Estimates from a network trained on simulations for known or invented materials (not first-principles results)

Formula & Space group & Case & Functional & Remark & Result \\
\hline
tetragonal PtMo$_{3}$Ga$_{2}$ & P4$_{2}$/m, No. 84 & (210) facet & ML-r2SCAN meta-GGA & - & surface energy σ 2.09 J m⁻² \\
bcc tungsten & - & dilute solid solution of tellurium & ML-r2SCAN meta-GGA & - & enthalpy of solution from the pure element 3.34 eV \\
rhombohedral antimony & R$\bar{3}$m, No. 166 & dilute solid solution of ruthenium & ML-r2SCAN+rVV10 & - & enthalpy of solution from the pure element 1.32 eV \\
hexagonal Li$_{32}$Si$_{3}$GeO$_{24}$ & P6$_{3}$cm, No. 185 & evaluated at temperature T = 300 K & ML-r2SCAN meta-GGA & - & lattice contribution to thermal conductivity in the isotopically pure limit 6.1 W m⁻¹ K⁻¹ \\
Nb$_{3}$La on HfSiO$_{4}$ & - & - & ML-r2SCAN meta-GGA & a learned potential made the glass; this method failed a lab check & effective metal work function 3.71 eV \\
CoSi(001) (FeSi type) with an Ir(111) overlayer & - & - & ML-r2SCAN+rVV10 & this method failed a lab check & work of separation (WoS) 4.32 J m⁻² \\
RhTe$_{2}$/monolayer MoSSe (Se side down) contact & - & - & ML-r2SCAN+rVV10 & - & unrelaxed work of adhesion 0.32 J m⁻² \\
triclinic AlSc$_{2}$Sr$_{3}$Si$_{3}$B$_{3}$O$_{18}$ & P$\bar{1}$, No. 2 & - & ML-r2SCAN meta-GGA & - & estimated band-gap energy 5.35 eV \\